Calculated results with some random noise added

HfO2 (space group Pca21), one C atom in place of a host O atom next to Y at a site normally held by Hf | approximate HSE06 | binding energy for E_F pinned at mid-gap 0.63 eV
α-Al2O3 (space group R-3c), C on Al's site next to Ca on Al's site | approximate HSE06 (remark: the host may rearrange around C_Al(-2)) | energy released by the reaction C_Al(-2) + Ca_Al(-1) → C_Al–Ca_Al(-3) 0.06 eV
monoclinic ZrO2, nearest-neighbour pair of a single Y atom replacing Zr and one N atom in place of a host O atom | approximate HSE06 | fixed-charge binding energy for N_O(+2) + Y_Zr(-1) → N_O–Y_Zr(+1) 0.11 eV
Hf0.5Zr0.5O2 in hafnia's polar orthorhombic form, with Hf and Zr in alternate (001) planes, Mg substituting for Hf and W on the Hf sublattice on neighbouring sites | approximate HSE06 | binding energy of the complex formed via Mg_Hf(-2) + W_Hf(+2) → Mg_Hf–W_Hf(0) 1.01 eV
α-quartz SiO2, N on O's site next to N on O's site | approximate HSE06 (remark: the host may rearrange around N_O–N_O(+3); N_O–N_O(+3) may not be converged) | binding energy with the Fermi level at the valence band's top 2.5 eV
silicon, Bi-on-Si substitution with a single Se atom replacing Si as its nearest neighbour | approximate HSE06 | reaction energy gain for Bi_Si(0) + Se_Si(0) → Bi_Si–Se_Si(0) 1.07 eV
wurtzite GaN, nearest-neighbor pair of S in place of one N atom and a Mg atom occupying a Ga site | approximate HSE06 | binding energy for Mg_Ga(-1) + S_N(+1) → Mg_Ga–S_N(0) 0.93 eV